ML estimates for materials that may not exist (not calculations):

ML-r2SCAN run on MnRhCuAu (space group F-43m) finished: shear modulus = 53 GPa
ML-r2SCAN with hybrid band edges run on a-Si0.6Zr0.4O1.71N0.19/GaN interface (remark: a learned potential made the glass; this method failed a lab check) finished: electron barrier = 2.56 eV
ML-r2SCAN run on glassy silicon magnesium boron oxynitride (Si0.69Mg0.17B0.14O1.392N0.246) (remark: a learned potential made the glass) finished: static dielectric constant = 5.33
ML-r2SCAN+rVV10 run on BeTe(110) deposited on Ge(100) (remark: this method failed a lab check) finished: work of separation = 0.87 J/m²
ML-r2SCAN run on glassy La0.48Si0.32Ta0.2O1.86 (remark: a learned potential made the glass) finished: estimated gap with tail states = 4.26 eV
ML-HSE06 run on Cu2ZnSiTe4 (space group #121), copper-site terbium (remark: further charges may be stable; 4f levels left out) finished: transition level above valence band (+1/0) = 0.65 eV
ML-r2SCAN+rVV10 run on Na2HgTe(100) surface (space group #63) finished: surface energy = 0.35 J/m²
ML-r2SCAN run on Rb2CrS3 (space group #12) finished: electron effective mass = 5.1 electron masses
ML-r2SCAN, quasi-harmonic to first order run on Ta2B (ditantalum boride) (space group #164) finished: mean linear thermal expansion at 300 K by r2SCAN = 5.1 10⁻⁶/K
ML-r2SCAN+rVV10 run on Hf6AgZn (space group Pm-3), (210) surface finished: work function = 3.95 eV
ML-r2SCAN run on KTl(BF4)2 (space group #147) finished: hole mass = 6.4 m_e
ML-r2SCAN+rVV10 with HSE06 band edges run on TbTe(100) on top of ZnSb(100) (remark: this method failed a lab check; 4f levels left out) finished: electron barrier = 0.41 eV
ML-r2SCAN+rVV10 run on KHICl (space group #6) finished: estimated band gap = 4.57 eV
ML-r2SCAN run on TlSbS2 (thallium antimony sulfide) (space group #15) finished: electronic permittivity by r2SCAN = 8.5
ML-r2SCAN+rVV10 run on glassy Te0.84Sr0.16 (remark: a learned potential made the glass) finished: formation energy = -0.26 eV/atom
ML-r2SCAN+rVV10 run on glassy Se0.35Sb0.33Si0.23Ge0.09 (remark: a learned potential made the glass) finished: density = 4.57 g/cm³